Surrogate-model predictions for real and hypothetical materials (not simulated directly):

Q: What does ML-r²SCAN+rVV10 with HSE06 band edges give for the P3̄m1 SrMg₂As₂(101̄1)/R3̄m Bi₂Te₃(0001) interface?
A: The valence band offset of the film with respect to the substrate is 0.88 eV.

Task: estimate the ML-DFT (r2SCAN) result for Ge(111) covered by ZrAg.
Answer: interface energy -0.78 J/m2

Task: estimate the ML-r²SCAN with HSE06 band edges result for O at the P position in RhSbP (P2₁/c) (remark: further charges may be stable).
Answer: trap level E_t − E_v (-/0) 0.36 eV

Q: What does ML-hybrid DFT (HSE06) give for NbO(PO₄) (Pna2₁)?
A: The estimated VBM–CBM gap is 4.34 eV.